Surrogate-model predictions

According to ML-r²SCAN+rVV10, a tetragonal Zr$_2$Ni (110)/cubic HoTl (111) junction has a work of separation W$_{sep}$ of 3.12 J m⁻².
According to ML-r²SCAN+rVV10, a cubic YPd$_3$ (111)/hexagonal WC (11$\bar{2}$0) junction has a work of separation W$_{sep}$ of 4.02 J m⁻².
According to ML-r²SCAN+rVV10, a cubic Ge (110)/orthorhombic ZnGeN$_2$ (010) junction has a work of separation W$_{sep}$ of 2.06 J m⁻².
According to ML-r²SCAN+rVV10, an α-SeO$_2$ (100)/trigonal Rb$_2$PtC$_2$ (10$\bar{1}$0) junction has a work of separation W$_{sep}$ of 0.68 J m⁻².
At the ML-r²SCAN+rVV10 level, R-3m PdCoO2(0001) on P4/mmm MnAl(001) shows a work of separation W$_{sep}$ of 5.14 J m⁻².
At the ML-r²SCAN+rVV10 level, Be(0001) on PbF2(111) (fluorite structure) (remark: this method failed a lab check: a work of adhesion's change between two substrates) shows a work of separation W$_{sep}$ of 0.82 J m⁻².
At the ML-r²SCAN+rVV10 level, a C15 YRh$_2$ (110)/orthorhombic YGe (010) junction shows a work of separation W$_{sep}$ of 3.25 J m⁻².
According to ML-r²SCAN+rVV10, a B2 ErMg (110)/body-centered tetragonal In (110) junction has a work of separation W$_{sep}$ of 2 J m⁻².
At the ML-r²SCAN+rVV10 level, a tetragonal Hf$_3$Te$_2$ (001)/tetragonal AlGaAs$_2$ (112) [zincblende (110)] junction (remark: this method failed a lab check: work of separation) shows a work of separation W$_{sep}$ of 0.28 J m⁻².
At the ML-r²SCAN+rVV10 level, a cubic LuPd (100)/hexagonal Sr (10$\bar{1}$1) junction shows a work of separation W$_{sep}$ of 1.94 J m⁻².
According to ML-r²SCAN+rVV10, a tetragonal NbTe$_4$ (111)/fcc Rh (111) junction has a work of separation W$_{sep}$ of 2.38 J m⁻².
According to ML-r²SCAN+rVV10, a tetragonal Ta$_3$B$_2$ (110)/bcc V (100) junction has a work of separation W$_{sep}$ of 5.72 J m⁻².
At the ML-r²SCAN+rVV10 level, Fm-3m Yb(110) on Im-3m W(100) shows a work of separation W$_{sep}$ of 2.31 J m⁻².
At the ML-r²SCAN+rVV10 level, an orthorhombic As$_2$O$_5$ (100)/P-AuBr (001) junction shows a work of separation W$_{sep}$ of 0.34 J m⁻².
At the ML-r²SCAN+rVV10 level, an orthorhombic IrGe (001)/orthorhombic HfSi$_2$ (021) junction shows a work of separation W$_{sep}$ of 3.02 J m⁻².
At the ML-r²SCAN+rVV10 level, a cubic ScAl$_3$ (110)/cubic Na$_2$Se (110) junction (remark: this method failed a lab check: work of separation) shows a work of separation W$_{sep}$ of 0.85 J m⁻².
According to ML-r²SCAN+rVV10, Ir (001) on PdSi (111) (MnP type) (remark: this method has passed no lab check, and failed one on pairs that react) has a work of separation W$_{sep}$ of 4.66 J m⁻².
At the ML-r²SCAN+rVV10 level, a hexagonal NiSb (10$\bar{1}$1)/hexagonal WSe$_2$ (0001) junction (remark: this method failed a lab check: work of separation) shows a work of separation W$_{sep}$ of 0.81 J m⁻².
According to ML-r²SCAN+rVV10, a cubic antiperovskite Ca$_3$PN (110)/cubic ScAuSn (110) junction has a work of separation W$_{sep}$ of 1.5 J m⁻².
According to ML-r²SCAN+rVV10, an orthorhombic Fe$_3$Al$_2$Si$_4$ (010)/trigonal PtSe$_2$ (0001) junction has a work of separation W$_{sep}$ of 1.3 J m⁻².
At the ML-r²SCAN+rVV10 level, P6222 TaGe2(0001) on Pm-3m MgPd(111) shows a work of separation W$_{sep}$ of 2.84 J m⁻².
At the ML-r²SCAN+rVV10 level, a cubic MgAu (110)/C15 YPt$_2$ (110) junction shows a work of separation W$_{sep}$ of 2.34 J m⁻².
According to ML-r²SCAN+rVV10, an antifluorite Ir$_2$P (110)/L12 ThRh$_3$ (111) junction has a work of separation W$_{sep}$ of 3.79 J m⁻².
According to ML-r²SCAN+rVV10, Sc (0001) on SnO$_2$ (110) (rutile type) (remark: this method failed a lab check: a work of adhesion's change between two substrates) has a work of separation W$_{sep}$ of 4.8 J m⁻².